Estimates, from a fitted model

# ML-estimated modulus of compression [GPa]; ML-estimated thermal conductivity [W/(m K)]; ML-estimated formation enthalpy [eV/at.]; ML-estimated melting temperature [kelvin]
YbNaGe2O6: 100 4.5 -2.53 1719
Sc₂Cu₃Ge₆Bi₆O₂₇: 75 1.8 -1.80 1402
MgAsO (P2₁/c, #14): 71 5.4 -1.78 1460
Ga2PrZn2: 76 32 -0.53 1284
Na₂CuO₂: 64 4.2 -1.35 1250
ZrC0.74Se0.0042O0.1358: 210 25 -1.36 3258
B6S: 180 66 -0.42 2425
Sb₀.₀₄As₀.₉₆Te₀.₉₂: 41 1.1 -0.06 722